Machine-learning estimates, not calculations

ML-estimated r²SCAN+rVV10 gives MoSi2 (101) with a Mo3B2 (201) overlayer an ideal work of separation (W_sep) of 3.75 J m⁻².